Estimates for ideal, clean interfaces

ML-predicted r2SCAN+rVV10 run on tetragonal W2B(211) on top of hexagonal Mg(10-10) finished: ideal work of separation = 2.95 J m-2
ML-predicted r2SCAN+rVV10 run on tetragonal NbPd3(101) on top of trigonal SiO2(10-10) (remark: this method failed a lab check: work of separation) finished: ideal work of separation = 3.22 J m-2
ML-predicted r2SCAN+rVV10 run on Pm-3n Mo3Si(111) on Pmc21 AlGaN2(110) [wurtzite (10-10)] (remark: this method failed a lab check: work of separation) finished: ideal work of separation = 2.57 J m-2
ML-predicted r2SCAN+rVV10 run on Mo(110) on In2O3(11−20) (corundum structure) (remark: this method failed a lab check: a work of adhesion's change between two substrates) finished: ideal work of separation = 3.13 J m-2
ML-predicted r2SCAN+rVV10 run on face-centered cubic Rh(100) on top of rhombohedral KBrO3(11-20) (remark: this method failed a lab check: work of separation) finished: ideal work of separation = 1.32 J m-2
ML-predicted r2SCAN+rVV10 run on bct In(110) on top of half-Heusler YNiSb(110) (remark: this method failed a lab check: work of separation) finished: ideal work of separation = 1.53 J m-2
ML-predicted r2SCAN+rVV10 run on Sr(111) on LiGaO2(010) (β-NaFeO2 structure) (remark: this method failed a lab check: a work of adhesion's change between two substrates) finished: ideal work of separation = 2.02 J m-2
ML-predicted r2SCAN+rVV10 run on Fm-3m NdSb(100) on Cmcm VB(010) finished: ideal work of separation = 2.43 J m-2
ML-predicted r2SCAN+rVV10 run on B2 NdHg(110) on top of anosovite-type Ta3N5(001) (remark: this method failed a lab check: work of separation) finished: ideal work of separation = 2.58 J m-2
ML-predicted r2SCAN+rVV10 run on P63/m Sr3GaN3(0001) on Fm-3m Cs2TeBr6(111) finished: ideal work of separation = 0.57 J m-2
ML-predicted r2SCAN+rVV10 run on Pm-3m HoHg(110) on Pm-3m KHgF3(110) (remark: this method failed a lab check: work of separation) finished: ideal work of separation = 3.91 J m-2
ML-predicted r2SCAN+rVV10 run on cubic NdSe(100) on top of hexagonal Ti(10-11) finished: ideal work of separation = 2.08 J m-2
ML-predicted r2SCAN+rVV10 run on Cu3Au-type NbIr3(110) on top of orthorhombic Sr2PdO3(001) (remark: this method failed a lab check: work of separation) finished: ideal work of separation = 2.12 J m-2
ML-predicted r2SCAN+rVV10 run on normal spinel MgIn2S4(100) on top of monoclinic BiO2(100) finished: ideal work of separation = 1.04 J m-2
ML-predicted r2SCAN+rVV10 run on cubic Tl2PtCl6(100) on top of cubic BAs(100) finished: ideal work of separation = 0.59 J m-2
ML-predicted r2SCAN+rVV10 run on trigonal Sb2Te(0001) on top of rhombohedral Ca2AsI(0001) (remark: this method failed a lab check: work of separation) finished: ideal work of separation = 0.18 J m-2
ML-predicted r2SCAN+rVV10 run on P63/mmc NiSb(0001) on P-6m2 LiPd(10-10) finished: ideal work of separation = 2.99 J m-2
ML-predicted r2SCAN+rVV10 run on trigonal HfTe2(0001) on top of body-centered cubic Li(100) finished: ideal work of separation = 1.28 J m-2
ML-predicted r2SCAN+rVV10 run on bcc Cr(110) on top of cubic MgRh2O4(110) (remark: this method failed a lab check: work of separation) finished: ideal work of separation = 4.14 J m-2
ML-predicted r2SCAN+rVV10 run on monoclinic MoO2(10-1) on top of rhombohedral IrF3(10-14) (remark: this method failed a lab check: work of separation) finished: ideal work of separation = 2.1 J m-2
ML-predicted r2SCAN+rVV10 run on cubic HfW2(110) on top of hexagonal Nb3Te4(10-10) finished: ideal work of separation = 3.13 J m-2
ML-predicted r2SCAN+rVV10 run on monoclinic BiO2(111) on top of cubic ZnS(111)A finished: ideal work of separation = 1.12 J m-2
ML-predicted r2SCAN+rVV10 run on orthorhombic FeAl6(100) on top of hexagonal C(0001) finished: ideal work of separation = 0.29 J m-2
ML-predicted r2SCAN+rVV10 run on monoclinic Pb2O3(10-2) on top of orthorhombic Gd3GaO6(110) finished: ideal work of separation = 1.81 J m-2
ML-predicted r2SCAN+rVV10 run on A15 W(110) on top of AlB2-type ThNi2(10-11) finished: ideal work of separation = 4.25 J m-2
ML-predicted r2SCAN+rVV10 run on cubic Cu3Au(111) on top of tetragonal InGaSb2(100) [zincblende (110)] (remark: this method failed a lab check: work of separation) finished: ideal work of separation = 1.37 J m-2
ML-predicted r2SCAN+rVV10 run on rhombohedral MoB2(10-11) on top of orthorhombic Cu2GeTe3(121) finished: ideal work of separation = 2.2 J m-2
ML-predicted r2SCAN+rVV10 run on Fm-3m TaN(100) on R-3m Bi(01-12) finished: ideal work of separation = 1.13 J m-2
ML-predicted r2SCAN+rVV10 run on rhombohedral MoB2(10-14) on top of rock-salt NbN(100) finished: ideal work of separation = 2.85 J m-2
ML-predicted r2SCAN+rVV10 run on Fd-3m NdMg2(100) on Fd-3m Si(100) (remark: this method failed a lab check: work of separation) finished: ideal work of separation = 2.71 J m-2
ML-predicted r2SCAN+rVV10 run on orthorhombic SnS(100) on top of cubic C(110) finished: ideal work of separation = 1.23 J m-2
ML-predicted r2SCAN+rVV10 run on I4/mmm VNi3(101) on Fdd2 Sr3P4(110) (remark: this method failed a lab check: work of separation) finished: ideal work of separation = 2.65 J m-2